Surrogate-model predictions

| Crystal | Symmetry | Case | Functional | Result |
|---|---|---|---|---|
| monoclinic HfO2 | - | nearest-neighbour configuration of Be substituting for Hf and one Cu atom in an interstitial position | ML-HSE06 | binding energy of the pair in charge state +1 2.49 eV |
| 4H-SiC | P63mc | Be_Si-Co_Si complex | ML-estimated HSE06 | binding energy evaluated at mid-gap 0.02 eV |